Output of a DFT surrogate

Q: What does ML-r2SCAN meta-GGA give for AlTlCdSO$_{6}$ (Pnma, No. 62)?
A: The static relative permittivity is 14.4.

Task: estimate the ML-r2SCAN meta-GGA result for zirconium dissolved at low concentration in face-centered cubic Ba.
Answer: heat of solution with respect to the pure elemental solute 1.37 eV

Q: What does ML-DD-r²SCANH with spin-orbit coupling give for Ca3Te2Se (Cc)?
A: The predicted E$_{g}$ is 4.32 eV.

Q: What does ML-r2SCAN meta-GGA give for intermetallic Mg$_{3}$Zr$_{2}$Ga$_{3}$ (Pmmm, No. 47)?
A: The bulk modulus B is 84 GPa.